| compound | symmetry | theory | hole effective mass m<sub>p</sub>* [m0] |
|---|---|---|---|
| Sc<sub>2</sub>Ra<sub>3</sub>S<sub>6</sub> | I4/mmm, tetragonal | ML-r2SCAN+rVV10 | 0.89 |
| Fr2(OH)Br | P21/m | ML-r2SCAN+rVV10 | 5.3 |
| Ga<sub>2</sub>V<sub>2</sub>YO<sub>9</sub> | Pnma, orthorhombic | ML-r2SCAN+U | 13.5 |
| K<sub>3</sub>As | P6<sub>3</sub>cm, hexagonal | ML-DFT (r2SCAN) | 5.3 |